| Crystal | Space group | System | Functional | Remark | Result |
|---|---|---|---|---|---|
| 1L-MoSi₂N₄ contacted by Cd(0001) | - | - | ML-r2SCAN+rVV10 | - | unrelaxed W_sep 0.4 J/m2 |
| a-ScYTiOx (Sc:Y:Ti = 46:27:27) | - | - | ML-HSE | a learned potential made the glass | estimated band gap including tail states 4.5 eV |
| LaCoAl4 | Pmma | - | ML-r²SCAN | - | unscreened plasma frequency 1.8 eV |
| rock salt-structured KCl(001)/Ir(001) interface | - | - | ML-r2SCAN+rVV10 with HSE06 band edges | - | n-type barrier height 3.2 eV |
| AgZrON | Pmc21 | - | ML-HSE | - | estimated band-gap energy 2.5 eV |
| cubic LaMg₂(111) on a cubic SrS(100) substrate | - | - | ML-r2SCAN+rVV10 with HSE06 band edges | this method failed a lab check | n-type barrier height 0.3 eV |
| InMnSi | P2₁ | (001) face | ML-RPBE | - | carbon adsorption energy calculated with the RPBE functional 2.9 eV |
| TaCr₂/β-Ga₂O₃(010) Schottky contact | - | - | ML-r2SCAN with HSE06 band edges | this method failed a lab check | n-type barrier height 0.3 eV |
| GaBeAsTe | R3m | (011̄2) face, from the bulk band edges | ML-r²SCAN | - | ionisation energy 5.1 eV |
| HfO₂/largely disordered AgAl interface, interfacial oxygen 2 nm⁻² | - | - | ML-r²SCAN | a learned potential made the glass; this method failed a lab check | effective work function 3.6 eV |
| LaZn5 on c-BN(110) | - | - | ML-r2SCAN with HSE06 band edges | this method failed a lab check | n-type barrier height 2.2 eV |
| monolayer h-BN on Cu3Au(111) | - | - | ML-r2SCAN+rVV10 | - | unrelaxed W_sep 0.4 J/m2 |
| CaHf2O2N2 | P212121 | - | ML-r2SCAN, quasi-harmonic to first order | - | α_V/3 at room temperature (r2SCAN) 7 10⁻⁶/K |
| KTaO₃/Ca₀.₅Pb₀.₅TiO₃ heterojunction, (001) orientation, at the in-plane lattice constant of Ba₀.₅Pb₀.₅TiO₃ | - | - | an ML model of a dielectric-dependent hybrid with spin–orbit coupling | this method failed a lab check | conduction band offset of Ca₀.₅Pb₀.₅TiO₃ with respect to KTaO₃ -0.1 eV |
| Be₂SbN₃ | Cc | (010) face | ML-r²SCAN | - | ionisation energy 5.8 eV |
| Ni₃SrSb₃ | R3̄c | Ni–Sb antisite pair, charge: 0 | ML-r²SCAN | - | formation energy of a close antisite pair 2.6 eV |